sodium copper trifluoride (space group I4/mcm) by ML-DFT-r2SCAN → distance to the next conduction band of its spin 0.0 eV
CaCuNiF₇ (space group C2) by ML-r²SCAN+U → distance to the next conduction band of its spin 0.0 eV
BaCaNi₂F₈ (space group P2/m) by ML-r²SCAN+U → distance to the next conduction band of its spin 0.0 eV
NiHf(AsO₄)₂ (space group I-4m2) by ML-r²SCAN+U → distance to the next conduction band of its spin 0.5 eV
Sr6PtRu2O12Cl2 (space group P-3m1) by ML-DFT-r2SCAN → distance to the next conduction band of its spin 0.0 eV
C₇F₈MnO₇ (space group P3₂21) by ML-r²SCAN+rVV10 → distance to the next conduction band of its spin 0.0 eV
Ag3CrF6 (space group P4/mnc) by ML-r²SCAN+U → distance to the next conduction band of its spin 1.2 eV
TlMnInBr₆ (space group C222) by ML-r²SCAN+U+rVV10 → distance to the next conduction band of its spin 0.2 eV
Ca₂Gd₅Cr₃Re₂O₂₄ (space group P-1) by ML-DFT-r2SCAN → distance to the next conduction band of its spin 0.0 eV
La₅Co₂Au₂O₁₅ (space group P2₁/c) by ML-DFT-r2SCAN → distance to the next conduction band of its spin 0.0 eV
Li₂IrP₂S₆ (space group P312) by ML-DFT-r2SCAN → distance to the next conduction band of its spin 0.9 eV
Fe₂GaIrO₆ (space group R3) by ML-r²SCAN+U → distance to the next conduction band of its spin 0.0 eV
Zr₂Sc₇Ti₃VO₂₁ (space group I-4) by ML-r²SCAN+U → distance to the next conduction band of its spin 0.0 eV
CuNiS2O8 (space group C2/m) by ML-r²SCAN+U → distance to the next conduction band of its spin 3.0 eV
Y₄ZnCr₃O₁₂ (space group P-1) by ML-r²SCAN+U → distance to the next conduction band of its spin 1.4 eV
C2PuBr6 (space group P21/c) by ML-r²SCAN+rVV10 → distance to the next conduction band of its spin 0.0 eV
Cs2NpF6 (space group C2) by ML-DFT-r2SCAN → distance to the next conduction band of its spin 0.0 eV
Cu₂ZnO₃ (space group Pmmn) by ML-DFT-r2SCAN → distance to the next conduction band of its spin 0.0 eV
As₃TiCrS₇ (space group P1) by ML-DFT-r2SCAN → distance to the next conduction band of its spin 0.1 eV
MnIn2CrO6 (space group P1) by ML-r²SCAN+U → distance to the next conduction band of its spin 0.9 eV
CuCr₂PaO₈ (space group I-4m2) by ML-DFT-r2SCAN → distance to the next conduction band of its spin 0.1 eV
Mn4Cd5Cu5O16 (space group Immm) by ML-r²SCAN+U → distance to the next conduction band of its spin 0.1 eV
CeOs₄P₁₂ (space group Im-3) by ML-DFT-r2SCAN → distance to the next conduction band of its spin 0.0 eV
KTl₃Cu₄Te₂O₁₂ (space group C2/m) by ML-DFT-r2SCAN → distance to the next conduction band of its spin 0.0 eV